Wherever a method is named below, the value is a machine-learned estimate of what it would give, not a calculation or measurement. Some random noise has been added.

The ML-HSE06 data give the binding energy (positive if they attract) (between neutral defects) for the W_{i}–As_{W} center in 2H-WS2 (P6_3/mmc) as about 2.21 eV.
In ML-HSE06, the association energy for neutral pair from neutral constituents (positive means attraction) associated with the (As_O + B_Hf) complex in monoclinic hafnium oxide is 2.5 eV.
In the ML-HSE06 description of As-site S paired with As-site Sb in cubic gallium monoarsenide, the pair binding energy (isolated defects minus complex) for neutral pair from neutral constituents is about 0.35 eV.
As for W(110) in contact with TaN-terminated ε-Fe2N-structured Ta2N(10-11) across an interface containing 4.2e14 atoms/cm² of C (remark: this method has passed no lab check, and failed one on pairs that react), the separation energy per unit area (after relaxation, impurity kept on the side that minimizes the energy) with ML-r2SCAN+rVV10 comes out at about 3.7 J m⁻².
In this work, the pair binding energy (isolated defects minus complex) for neutral pair from neutral constituents for interstitial Pd next to interstitial S in ZnTe (F-43m) at the ML-HSE06 level is 1.4 eV.
The dopant segregation energy (positive if the dopant prefers the semiconductor interior to every interface site) for an extra Mo atom between lattice sites at the boundary between Ge(111) and a film of PtGe2 (remark: an idealized interface), according to ML-r2SCAN, is -2.62 eV.
